1. tetragonal GeTi₂O₆(210) surface (space group P4̄2₁m): ML-RPBE DFT (RPBE) adsorption energy for Cl* 0.77 eV
2. Lu2Au2Ge (space group P4/mbm), (201) surface: ML-r²SCAN sulfur adsorption energy calculated with the r²SCAN functional -2.43 eV